Estimates for ideal, clean interfaces

tetragonal Ni$_3$P(110) covered by face-centered cubic Ag(110)
functional: surrogate r2SCAN+rVV10
interfacial work of separation: 2 J/m^2

orthorhombic Ag$_2$SO$_4$(001) covered by cubic TbHg(111)
functional: surrogate r2SCAN+rVV10
remark: this method failed a lab check: work of separation
interfacial work of separation: 2.6 J/m^2

trigonal La$_2$O$_2$S(0001) covered by L12 Ni$_3$Si(100)
functional: surrogate r2SCAN+rVV10
remark: this method failed a lab check: work of separation
interfacial work of separation: 1.6 J/m^2

orthorhombic Cu$_2$SnTe$_3$(121) covered by tetragonal Zr$_5$Te$_4$(100)
functional: surrogate r2SCAN+rVV10
interfacial work of separation: 0.9 J/m^2

hexagonal ZnO(0001)A covered by cubic FeRh(111)
functional: surrogate r2SCAN+rVV10
remark: this method failed a lab check: work of separation
interfacial work of separation: 3.1 J/m^2

cubic Ir(100) covered by orthorhombic ZrSi(010)
functional: surrogate r2SCAN+rVV10
interfacial work of separation: 6.7 J/m^2

orthorhombic BaAg$_2$(011) covered by face-centered cubic Pt(111)
functional: surrogate r2SCAN+rVV10
interfacial work of separation: 2.7 J/m^2

perovskite KTaO$_3$(110) covered by cubic TlBr(110)
functional: surrogate r2SCAN+rVV10
interfacial work of separation: 0.8 J/m^2

Sb(0001)/Y$_2$Si$_2$O$_7$(111) interface
functional: surrogate r2SCAN+rVV10
remark: this method failed a lab check: a work of adhesion's change between two substrates
interfacial work of separation: 0.3 J/m^2

P63/mmc AuSn(10-11) on Pm-3m RbCaF3(100)
functional: surrogate r2SCAN+rVV10
remark: this method failed a lab check: work of separation
interfacial work of separation: 0.5 J/m^2

Ce(001)/B-ended MoB$_2$(0001) interface
functional: surrogate r2SCAN+rVV10
remark: this method has passed no lab check, and failed one on pairs that react
interfacial work of separation: 4.2 J/m^2

Ga(010)/RuO$_2$(110) interface
functional: surrogate r2SCAN+rVV10
remark: this method has passed no lab check, and failed one on pairs that react
interfacial work of separation: 2.2 J/m^2